Crystal	Symmetry	System	Functional	Remark	Result
Ca₆Co(CN₂)₂N₃(001)	#18	-	ML-r2SCAN	-	ionization potential (IP) 2.3 eV
TlIn₅Se₈	#12	-	ML-r2SCAN+rVV10	-	effective mass of a hole (m*h) 1.0 m0
a-As₁₃Ag₁₄Se₇₀Te₃	-	-	ML-r2SCAN+rVV10	a learned potential made the glass	Young's modulus (Y) 21 GPa
GaAs–In₀.₃₁₂₅Al₀.₆₈₇₅As₀.₃₁₂₅P₀.₆₈₇₅ heterointerface, pseudomorphic on GaAs₀.₁₂₅P₀.₈₇₅(110)	-	-	ML-HSE06 with spin–orbit coupling	this method failed a lab check	band offset VBM(first layer) − VBM(second layer) 0.7 eV
Mn3TiN3	P4/nmm	(101) surface	ML-r2SCAN	-	surface energy σ 1.4 J/m^2
Ba2Mg4Se3O3	I-4	-	ML-r2SCAN0	without LO-TO splitting	highest Γ-point phonon frequency 596 cm⁻¹
a-S₁₁As₄Te₈₅	-	-	ML-r2SCAN+D3	a learned potential made the glass	formation energy per atom 0.1 eV per atom
amorphous 37.1Ta₂O₅–48.5SiO₂–14.4Al₂O₃ (mol%)	-	-	ML-r2SCAN+rVV10	a learned potential made the glass	material density 5.1 g cm⁻³
La2WO5(O2)	P21/c	-	ML-r2SCAN	-	r2SCAN high-frequency relative permittivity 4.5
tetragonal Nb₃Si₂(110) on top of hexagonal WSe₂(0001)	-	-	ML-r2SCAN+rVV10 with HSE06 band edges	this method failed a lab check	Schottky barrier to the conduction band 0.5 eV
Ga3Rh5O12	C2/c	-	ML-r2SCAN	-	estimated electronic band gap 1.1 eV
ZnAl₂SiN₄	#44	temperature: 300	ML-r2SCAN+rVV10	-	mean κ_lat at 300 K with no phonon–isotope scattering (r2SCAN phonon BTE) 83 W m-1 K-1